Estimates, from a fitted model

For each compound: ML-estimated bulk modulus [GPa]; ML-estimated room-temperature thermal conductivity [W/(m K)]
Co4LaSn12 | 90 9
CaF4Mg | 79 5.0
Cl4Cs2Ge [#139] | 14 0.50
Ti0.93V0.07 | 100 12
CaC2N2O2 | 59 4.4
Ce2O8Rh | 80 3.3
Ge2MgO6Rb2 | 61 2.0
Bi2Mg2Sr | 36 3.8